According to an ML model of a dielectric-dependent hybrid + SOC, the junction between Sr₀.₅Pb₀.₅Hf₀.₂₅Sn₀.₇₅O₃ and KTaO₃ grown on La₀.₅Y₀.₅Ga₀.₅Sc₀.₅O₃(001) (remark: this method failed a lab check) has a CBO (second layer relative to the first layer) of -1.15 eV.
According to ML-HSE06 hybrid DFT, K1 Mo2 O14 Ta3 (R3̄m) has an estimated VBM–CBM gap of 4.15 eV.
According to ML-r2SCAN meta-GGA, Rh solute in Ni at 450 K has a grain-boundary segregation free energy ΔG_seg of -0.26 eV.
At the ML-r2SCAN meta-GGA level, non-crystalline Si₂₈.₆Al₅.₃Y₄.₂O₄₂.₇N₁₉.₂ (remark: a learned potential made the glass) shows a ΔEf of -2.38 eV atom⁻¹.
According to ML-r2SCAN, quasi-harmonic to first order, K6Ag7 (R-3m) has a r²SCAN orientation-averaged coefficient of linear thermal expansion at room temperature of 28.6 ×10⁻⁶ K⁻¹.
According to ML-r2SCAN meta-GGA, CaIr2Pt2 (I4/mmm) has a Drude plasma frequency of 4.39 eV.
At the ML-r2SCAN+U+rVV10 level, Cu3Al2O6 (Cmmm) shows a bulk modulus B of 156 GPa.
According to ML-r2SCAN meta-GGA, Ca1 O9 Zr4 (C2/m) has an electron effective mass m* of 1.42 m0.
At the ML-HSE06 + SOC level, the junction between MgTe₀.₅₆₂₅S₀.₄₃₇₅ and InP₀.₈₇₅As₀.₁₂₅ grown on InSb(001) (remark: this method failed a lab check) shows a VBO (first layer relative to the second layer) of -0.72 eV.
At the ML-HSE06 + SOC level, the junction between AlSb and In₀.₂₅Al₀.₇₅As₀.₆₂₅Sb₀.₃₇₅ grown on In₀.₈₇₅Al₀.₁₂₅As(001) (remark: this method failed a lab check) shows a CBO (second layer relative to the first layer) of -0.19 eV.
According to ML-r2SCAN meta-GGA, Tm3LuO6 (Ia-3) (temperature: 300) has an isotopically pure average lattice thermal conductivity at room temperature (r2SCAN, BTE) of 13.1 W m⁻¹ K⁻¹.
At the ML-HSE06 hybrid DFT level, Ag1 Bi2 Ge2 In1 Se7 (P1̄) shows an electronic contribution to the dielectric constant of 12.1.
According to ML-r2SCAN meta-GGA, C2 Fe1 Mn3 N9 Ni2 Sr5 (P1) has a bulk modulus B of 89 GPa.
According to ML-r2SCAN meta-GGA, C1 S2 Sc6 (P2₁/c) has a Drude plasma frequency of 1.64 eV.
At the ML-r2SCAN meta-GGA level, Ga2 Rh1 Te1 Th3 (Imm2) shows a bulk modulus B of 90 GPa.
At the ML-r2SCAN with HSE06's shift level, non-crystalline Si₁₆.₇La₁₂B₆.₂Zr₁.₅O₆₃.₆ (remark: a learned potential made the glass; this method failed a lab check) shows an estimated band gap energy by the Tauc method of 6.23 eV.
At the ML-HSE06 hybrid DFT level, Np1 S8 V3 (R3̄m) shows an estimated VBM–CBM gap of 0.00 eV.
According to ML-r2SCAN+rVV10, amorphous In80Lu16Mg4 oxide (remark: a learned potential made the glass) has an energy of formation of -2.12 eV atom⁻¹.
At the ML-r2SCAN+rVV10 level, Pm-3m TiRu(111) on P-421m BaS3(001), fit 3 (remark: this method failed a lab check) shows a work of separation W_sep of 3.89 J/m^2.
At the ML-r2SCAN+rVV10 level, non-crystalline Nb₁₉.₃Sn₆.₉Si₃.₉O₆₉.₉ (remark: a learned potential made the glass) shows a modulus of elasticity in tension of 74 GPa.
According to ML-r2SCAN with HSE06 band edges, Cs on O's site in Mg2V2O7 (P-1) (remark: further charges may be stable) has a transition level ε(+/0) measured from the VBM of 2.87 eV.
At the ML-RPBE level, the (0001) surface of C4 Ti2 Zn3 (P6₃/mmc) shows a RPBE ΔE_ads(*N) of 0.83 eV.
At the ML-HSE06 + SOC level, the junction between Al₀.₇₅In₀.₂₅P and AlAs₀.₈₁₂₅P₀.₁₂₅Sb₀.₀₆₂₅ grown on GaAs(110) (remark: this method failed a lab check) shows a CBO (second layer relative to the first layer) of 0.04 eV.
According to ML-HSE06 hybrid DFT, Ag1 O5 P1 V1 (C2/c) has an electronic contribution to the dielectric constant of 4.73.
At the ML-r2SCAN meta-GGA level, the (112̄0) surface of B1 Cs1 Mn3 (P6/mmm) shows a work function of 2.49 eV.
According to ML-r2SCAN meta-GGA, Cd2In5As3Se5 (Pmm2) has an electronic contribution to the dielectric constant of 8.6.
According to ML-r2SCAN+rVV10 with HSE06 band edges, I41md NbP(001) on Fm-3m CeO2(110) (remark: this method failed a lab check) has an electron barrier height of 0.72 eV.
At the ML model of a learned potential level, amorphous Si45Al38Sr17 oxynitride with 30% N shows a density ρ of 3.12 g/cc.
At the ML-RPBE level, the (1 0 1) surface of Ga3 N4 Sc1 (I4/mmm) shows a RPBE adsorption energy of CH₃ of 0.58 eV.
At the ML-r2SCAN+rVV10 level, double-layer OsTaSe₄ (remark: this method failed a lab check) shows an ideal work of separation of 0.355 J/m^2.
At the ML-r2SCAN meta-GGA level, the (101̄0) surface of Ag3 Cu1 Sc3 Si2 (P6̄2m) shows a surface formation energy of 1.53 J/m^2.
At the ML-r2SCAN with HSE06's shift level, amorphous Si98Mg2 oxynitride with 17% N (remark: a learned potential made the glass; this method failed a lab check) shows an estimated band gap energy by the Tauc method of 5.99 eV.